All results below come from a machine-learned surrogate that estimates what the named method would give; none is a calculation or measurement. Some random noise has been added.

With exchange and correlation described by ML-estimated HSE06, the binding energy (positive if they attract) (between neutral defects) for a vacancy of Ce next to Re on Ce's site in ceria (CeO2) (Fm-3m) is 1.3 eV.
With the ML-estimated HSE06 functional, the association energy (positive if bound) for neutral pair from neutral constituents for a complex of a vanadium interstitial and Zn replacing Ga in beta-Ga2O3 (C2/m, no. 12) works out to 4.28 eV.
The ML-estimated HSE06 binding energy (positive if they attract) (between neutral defects) for a complex of Te incorporated on the S sublattice and a C interstitial ($\mathrm{Te_{S}}$–$\mathrm{C_{i}}$) in cubic ZnS is about 0.0 eV.
Here the binding energy of the complex (neutral defects, positive = bound) for the (Cd_{C} + Li_{C}) complex in C (carbon) (Fd-3m) is given by ML-estimated HSE06 as about 6.98 eV.
Density functional theory with ML-estimated HSE06 puts the pairing energy for neutral defects (positive = bound) for the (Vac_Te + O_Te) complex in TeZn (F-43m, #216) at 0.2 eV.
ML-estimated HSE06 predicts the binding energy (positive if they attract) (between neutral defects) for Ag on Ga's site next to Ti on Ga's site in zinc-blende GaAs (F-43m) to be 1.62 eV.
What does ML-estimated HSE06 give for the pair binding energy for neutral pair from neutral constituents (positive = bound) of niobium at an interstitial site neighboring vanadium at an interstitial site in cubic zinc telluride? 1.8 eV.
According to ML-estimated HSE06, the binding energy for neutral pair from neutral constituents (energy cost of separating the pair) for W on In's site next to interstitial H in zinc-blende InP (F-43m) equals 1.2 eV.
At the ML-estimated HSE06 level, the Eb for neutral defects (energy released on pairing) for Se on C's site next to interstitial W in 4H-SiC (P63mc) is 1.02 eV.
For the Zr interstitial neighboring the Cu interstitial in tetragonal GeO₂, the binding energy for neutral pair from neutral constituents (isolated defects minus complex) at the ML-estimated HSE06 level of theory is 0.4 eV.
With the ML-estimated HSE06 functional, the binding energy (positive if they attract) (between neutral defects) for the C–Fe complex (C_Sn–Feᵢ) in α-SnO works out to 1.1 eV.
This section concerns substitutional Ge on the Si site next to substitutional Zr on the Si site (GeSi–ZrSi) in β-Si3N4 (P63/m), whose E_bind (positive = bound) for neutral pair from neutral constituents in ML-estimated HSE06 is about 0.7 eV.
The ML-estimated HSE06 binding energy Eb for neutral defects (isolated defects minus complex) for C on Ti's site next to Cu on Ti's site in anatase TiO2 (I41/amd) is 0.69 eV.
